Estimated by a model fitted to DFT

trigonal Ni₂In₃(011̄1) deposited on cubic Nb₃Ge(110) was studied in surrogate r2SCAN+rVV10, where its work of separation equals 3.26 J/m².

Within surrogate r2SCAN+rVV10, tetragonal Mo₂B(211) deposited on hexagonal SrIn₂P₂(0001) (remark: this method failed a lab check: work of separation) is found to have a work of separation of 2.31 J/m².

Within surrogate r2SCAN+rVV10, Fd-3m LaNi2(110) on I-42m Cu2ZnGeS4(110) (remark: this method failed a lab check: work of separation) is found to have a work of separation of 2.54 J/m².

β-Mn-type Mo₃Al₂C(100) deposited on tetragonal TiAlN₂(001) [rock salt (100)] was studied in surrogate r2SCAN+rVV10, where its work of separation equals 3.85 J/m².

CuPd(110) on top of Ti-terminated PbTiO₃(100) was studied in surrogate r2SCAN+rVV10 (remark: this method failed a lab check: a work of adhesion's change between two substrates), where its work of separation equals 1.35 J/m².

tetragonal BaTiO₃(100) deposited on cubic Ar(110) was studied in surrogate r2SCAN+rVV10, where its work of separation equals 0.18 J/m².

Fm-3m Al(111) on P213 OsSi(100) was studied in surrogate r2SCAN+rVV10 (remark: this method failed a lab check: work of separation), where its work of separation equals 3.72 J/m².

Fm-3m TiC(100) on I-42d AgGaSe2(101) was studied in surrogate r2SCAN+rVV10 (remark: this method failed a lab check: work of separation), where its work of separation equals 0.92 J/m².